Surrogate-model predictions for possibly hypothetical materials:

With ML-r2SCAN, we obtain for orthorhombic SrBe2Si2O7 (Pmn2_1) an estimated Eg (direct) of 6.7 eV.